A fitted model's guesses for materials that may not exist (not first-principles results):

We ran ML-DFT (r2SCAN) on a pair of Al_Ti and Ti_Al antisite defects in Al2 O11 Ti4 (space group #12) (charge: 0) and found that its energy cost of swapping two nearby atoms is 0.33 eV.